# Neural-network predictions for real and hypothetical materials (not simulated directly)

a β-Al1.25In0.25Ga0.5O3/β-(AlxGa1−x)2O3 (x = 0.25) heterostructure, (010) orientation, at the in-plane lattice constant of β-Al0.5In0.5GaO3 was studied in an ML model of a dielectric-dependent hybrid with spin–orbit coupling (remark: this method failed a lab check), where its electron barrier from the first layer into the second equals -0.29 eV.